Estimated by a model fitted to DFT

crystal; system; theory; result
β-Ga2O3; complex of an interstitial N atom and the Re_Ga substitutional defect at nearest-neighbour separation; estimated HSE06; energy released by the reaction Re_Ga(0) + N_i(-1) → Re_Ga–N_i(-1) 0.81 eV
zinc-blende InP; F_P substitutional defect in the first coordination shell of Fe substituting for In; ML-HSE06; binding energy for all-neutral constituents 1.16 eV